Rough figures, taken from calculations and perturbed at random

[approximate HSE06] orthorhombic Si2N2O, C on N's site next to C on N's site: binding energy (positive if they attract) (Fermi level at the valence band's top) = 1 eV
[approximate HSE06] monoclinic HfO2 [P21/c], complex of a Sn atom occupying a Hf site and Ta at a Hf site: binding energy (positive if they attract) (Sn_Hf(0) + Ta_Hf(+1) → Sn_Hf–Ta_Hf(+1)) = 0.2 eV
[approximate HSE06] 4H-SiC, B_Si-O_i pair (remark: B_Si–O_i can rearrange into a lower defect): transition level below conduction band (0/-1) = 2.18 eV
[approximate HSE06] α-quartz SiO2, nearest-neighbor pair of a Zr atom occupying a Si site and an Al atom occupying a Si site: complex binding energy for total charge -1 = -0.24 eV
[approximate HSE06] zinc-blende BAs, As atom occupying a B site paired with Si on the B site: energy released by the reaction As_B(0) + Si_B(+1) + 2 e⁻ → As_B–Si_B(-1) = 0.39 eV
[approximate HSE06] wurtzite ZnO [P63mc], Ga on Zn's site next to a vacancy of O: (+3/+1) level measured from the valence band maximum = 1 eV
[approximate HSE06] β-Ga2O3 [C2/m], Hf on Ga's site next to a vacancy of Ga (remark: the host may rearrange around Hf_Ga–v_Ga(+1); Hf_Ga–v_Ga can rearrange into a lower defect): energy of the +1/0 transition above the valence band top = 1.02 eV
[approximate r2SCAN] Ir [Fm-3m], helium migration by the interstitial mechanism, fcc: migration barrier (in all three dimensions) = 0.35 eV
[approximate HSE06] bulk 2H-WSe2, complex of Nb in place of one W atom and P replacing a Se atom: binding energy with pair and constituents neutral = -0.17 eV
[approximate r2SCAN] ZrO2, -3 state of Zr-site Nb with an adjacent Zr vacancy, monoclinic: activation energy for migration (along [0 0 1]) = 3.12 eV
[approximate HSE06] alpha-Al2O3 [R-3c], vacancy on the O sublattice and substitutional Zn on the Al site side by side: thermodynamic charge transition level (+1/0) from the valence band = 3.52 eV
[approximate HSE06] zinc-blende SiGe, complex of boron at a germanium site and a missing germanium atom, an ordered alloy (remark: B_Ge–v_Ge(-1) can rearrange into a lower defect; B_Ge–v_Ge(-2) can rearrange into a lower defect): position of the -1/-2 level above the VBM = 0.31 eV
[approximate r2SCAN] HfSiO4 [I41/amd], Mg(i)(+2), zircon-type: diffusion barrier (along [0 0 1]) = 0.25 eV
[approximate HSE06] wurtzite GaN, Ge substituting for Ga adjacent to Cd on the Ga sublattice: (+1/0) level measured from the valence band maximum = 0 eV
[approximate HSE06] zircon, ZrSiO4, Br_int(+1): migration enthalpy (along [0 0 1]) = 0.47 eV
[approximate HSE06] quartz-type GeO2, silicon on the germanium site beside a Si_Ge substitution: binding energy evaluated at mid-gap = -0.22 eV
[approximate HSE06] C-type Sc2O3, Al_Sc-V_O pair: pair binding energy at total charge 0 = 0.34 eV
[approximate r2SCAN] SnO2, K(i)^+1, rutile: diffusion barrier (along [0 0 1]) = 0.6 eV
[approximate HSE06] 2H-MoS2 [P63/mmc], nearest-neighbor pair of the Mo vacancy and Nb in place of one Mo atom: transition level above valence band (0/-1) = -0.33 eV
[approximate HSE06] cuprite Cu2O, Cl_O-Zn_Cu complex (remark: the host may rearrange around Cl_O–Zn_Cu(-1)): location of ε(0/-1) above the valence band edge = 1.68 eV
[approximate HSE06] anatase (TiO2), Y substituting for Ti with the Al-on-Ti substitution as its nearest neighbour (remark: the host may rearrange around Al_Ti–Y_Ti(+1); a lower state of Al_Ti–Y_Ti(+1) may be missing): transition level below conduction band (+1/0) = 3.01 eV
[approximate HSE06] orthorhombic YF3, diffusing Au interstitials carrying total charge -1: migration barrier (in all three dimensions) = 0.46 eV
[approximate HSE06] wurtzite AlN [P63mc], N atom at an interstitial site: +3/+2 ionization level above the VBM = -0.6 eV
[approximate HSE06] rhombohedral LaAlO3, oxygen vacancy paired with the oxygen vacancy: thermodynamic +1/0 level above the valence band = 3.93 eV